Surrogate-model predictions

## pentavanadium trisilicide (101)/Cu3Sn(100) stack
ML-estimated r²SCAN+rVV10 results
work of separation: 3.04 J/m²

## rock-salt niobium nitride (100)/hafnium oxide (001) [Pbca] stack
ML-estimated r²SCAN+rVV10 results
remark: this method failed a lab check: work of separation
work of separation: 1.79 J/m²

## molybdenum(100)/NdPdBi(110) stack
ML-estimated r²SCAN+rVV10 results
remark: this method failed a lab check: work of separation
work of separation: 2.85 J/m²

## sodium(110) bonded to rock salt-structured zirconium nitride (001)
ML-estimated r²SCAN+rVV10 results
remark: this method has passed no lab check, and failed one on pairs that react
work of separation: 0.74 J/m²

## hexagonal cobalt(10-11)/ScAlN2(100) [wurtzite (11-20)] stack
ML-estimated r²SCAN+rVV10 results
remark: this method failed a lab check: work of separation
work of separation: 2.41 J/m²

## sodium(110)/tungsten diselenide (0001) stack
ML-estimated r²SCAN+rVV10 results
remark: this method failed a lab check: work of separation
work of separation: 0.61 J/m²

## NdCd(111)/rhenium(0001) stack
ML-estimated r²SCAN+rVV10 results
work of separation: 3.2 J/m²

## gadolinium vanadate (110)/yttrium orthoaluminate (110) stack
ML-estimated r²SCAN+rVV10 results
work of separation: 1.63 J/m²

## Fm-3m Ir(100) on P-6m2 NbN(10-11)
ML-estimated r²SCAN+rVV10 results
work of separation: 5.03 J/m²

## ZrRu(100)/Co2AlSi2(11-20) stack
ML-estimated r²SCAN+rVV10 results
work of separation: 4.19 J/m²

## copper gallium diselenide (101)/Zn3Mo2O9(001) stack
ML-estimated r²SCAN+rVV10 results
work of separation: 0.6 J/m²

## NbAu2(10-11)/copper(111) stack
ML-estimated r²SCAN+rVV10 results
work of separation: 3.16 J/m²